Surrogate-model predictions

* rhombohedral CaSnF6(01-12) deposited on hexagonal InN(0001)A: surrogate r2SCAN+rVV10 separation work 1.09 J/m^2